Output of a DFT surrogate for possibly hypothetical materials:

(1 0 1) orthorhombic CaReB4 surface (#55) by ML-r2SCAN -> ionisation energy 3.65 eV
KSbO3 (C2/m) by ML-PBE0 -> static dielectric constant κ 8.2